# Surrogate-model predictions for possibly hypothetical materials (not simulated directly)

Calculations on a β-AlGaO₃/β-(InₓGa₁₋ₓ)₂O₃ (x = 0.125) heterostructure, pseudomorphic on β-Al₁.₂₅Ga₀.₇₅O₃(001) with an ML model of a dielectric-dependent hybrid + SOC (remark: this method failed a lab check) yield a hole barrier from β-AlGaO₃ into β-In₀.₂₅Ga₁.₇₅O₃ of -0.2 eV.
Calculations on BaZrO3/BiInO3 on BaZrO3(001) with an ML model of a dielectric-dependent hybrid + SOC (remark: this method failed a lab check) yield a hole barrier from BaZrO₃ into BiInO₃ of -0.9 eV.
Calculations on a β-(AlₓGa₁₋ₓ)₂O₃ (x = 0.75)/β-(AlₓGa₁₋ₓ)₂O₃ (x = 0.375) heterostructure, pseudomorphic on β-In₀.₂₅Ga₁.₇₅O₃(010) with an ML model of a dielectric-dependent hybrid + SOC (remark: this method failed a lab check) yield a hole barrier from β-Al₁.₅Ga₀.₅O₃ into β-Al₀.₇₅Ga₁.₂₅O₃ of -0.2 eV.
Calculations on a KₓNa₁₋ₓTaO₃ (x = 0.5)/KTaO₃ heterostructure, pseudomorphic on NdScO₃(001) with an ML model of a dielectric-dependent hybrid + SOC (remark: this method failed a lab check) yield a hole barrier from K₀.₅Na₀.₅TaO₃ into KTaO₃ of 0.0 eV.
Calculations on an YScO₃/NaSbO₃ heterostructure, pseudomorphic on AgTaO₃(001) with an ML model of a dielectric-dependent hybrid + SOC (remark: this method failed a lab check) yield a hole barrier from YScO₃ into NaSbO₃ of 0.8 eV.
Calculations on a PbHfₓGe₁₋ₓO₃ (x = 0.5)/KNbO₃ heterostructure, pseudomorphic on KTaO₃(001) with an ML model of a dielectric-dependent hybrid + SOC (remark: this method failed a lab check) yield a hole barrier from PbHf₀.₅Ge₀.₅O₃ into KNbO₃ of 0.7 eV.
With an ML model of a dielectric-dependent hybrid + SOC, we obtain for a SrₓPb₁₋ₓSnO₃ (x = 0.5)/YScO₃ heterostructure, pseudomorphic on LSAT(001) (remark: this method failed a lab check) a hole barrier from Sr₀.₅Pb₀.₅SnO₃ into YScO₃ of 0.6 eV.
Calculations on a β-(AlₓGa₁₋ₓ)₂O₃ (x = 0.75)/β-AlGaO₃ heterostructure, pseudomorphic on β-Ga₂O₃(001) with an ML model of a dielectric-dependent hybrid + SOC (remark: this method failed a lab check) yield a hole barrier from β-Al₁.₅Ga₀.₅O₃ into β-AlGaO₃ of -0.2 eV.